Output of a DFT surrogate (not simulated directly):

CaIF in P4/nmm, no. 129 by ML-r²SCAN shifted to the HSE06 gap -> refractive index perpendicular to the c axis at 589 nm 2.0
FeRaKF6 in P312, no. 149 by ML-r²SCAN+U shifted to the HSE06 gap -> refractive index perpendicular to the c axis at 589 nm 1.5